To the reader: each result here is what a machine-learned model estimates the named functional would give, not a calculation or measurement. Some random noise has been added.

If you need the binding energy (positive if they attract) (between neutral defects) for a manganese–tantalum defect pair (Mn_i–Ta_i) in sinoite (N2OSi2), ML-estimated HSE06 hybrid DFT gives 3.6 eV.
The ML-estimated r2SCAN+rVV10 result for the relaxed film-substrate work of separation of Na (110)/corundum-type Al2O3 (0001) with 1.1e15 atoms/cm² of C between film and substrate (remark: this method failed a lab check: a work of adhesion's change between two substrates) is 0.97 J/m2.
The entry for the F_i–Ru_i complex in zincblende GaP records the ML-estimated HSE06 hybrid DFT E_bind (neutral defects, > 0 is attractive) as 1.78 eV.
Applied to Ce (001)/Ta2C (01-11) with Mn impurities at 7.7e14 cm⁻² between film and substrate (remark: not checked against measurements), ML-estimated r2SCAN meta-GGA gives the separation energy per unit area (after relaxation, impurity kept on the side that minimizes the energy) as 3.45 J/m2.
As for N on a host lattice site at the Si (111) face beneath a layer of YGe (CrB type) (remark: an idealized interface), the interfacial dopant segregation energy with ML-estimated r2SCAN meta-GGA comes out at -3.3 eV.
In the ML-estimated HSE06 hybrid DFT description of a Na–Co defect pair (Na_{Si}–Co_{i}) in Si-I, the binding energy of the complex (neutral pair from neutral constituents, energy released on pairing) is about 2.59 eV.
Note that the ML-estimated HSE06 hybrid DFT binding energy (positive if they attract) (between neutral defects) for Al replacing Sn adjacent to Li replacing Sn in cassiterite (tin dioxide) is about -0.3 eV.
Property: association energy (positive = bound) for neutral defects; system: Au_Ga-Sr_Ga in GaAs; ML-estimated HSE06 hybrid DFT value: about 0.5 eV.
